Surrogate-model predictions

| compound | symmetry | case | method | remark | result |
|---|---|---|---|---|---|
| wurtzite AlN | - | Sc substituting for Al complexed with the vanadium interstitial | estimated HSE06 | shallow levels aren't counted | transition level above valence band (+3/+2) 1.42 eV |
| monoclinic HfO2 | - | (Ti_Hf–Na_i) defect complex | ML-estimated HSE06 | shallow levels aren't counted | transition level above valence band (+2/+1) 0.23 eV |
| α-Al2O3 | R-3c, No. 167 | (C_Al–Ta_Al) defect complex | ML-HSE06 | shallow levels aren't counted | transition level above valence band (0/-1) 5.18 eV |
| monoclinic ZrO2 | P21/c | vacancy of O next to a vacancy of O | ML-HSE06 | - | binding energy (positive if they attract) (v_O(+1) + v_O(+2) → v_O–v_O(+3)) -0.24 eV |
| 4H-SiC | - | (In_C–V_C) defect complex | estimated HSE06 | shallow levels aren't counted | transition level above valence band (+3/+2) 0.23 eV |
| wurtzite GaN | P6_3mc, No. 186 | (Mn_Ga–O_i) defect complex | ML-HSE06 | shallow levels aren't counted | transition level above valence band (+2/+1) 0.24 eV |
| diamond cubic Si | Fd-3m | interstitial Be next to interstitial Co | ML-estimated HSE06 | - | binding energy (positive if they attract) (between neutral defects) 0.59 eV |
| β-Ga2O3 | C2/m, No. 12 | (C_O–Te_O) defect complex | ML-predicted HSE06 | - | binding energy (positive if they attract) (C_O(+4) + Te_O(0) → C_O–Te_O(+4)) 0.14 eV |
| α-quartz GeO2 | - | (Cd_Ge–Si_Ge) defect complex | ML-HSE06 | shallow levels aren't counted | transition level above valence band (-1/-2) 2.64 eV |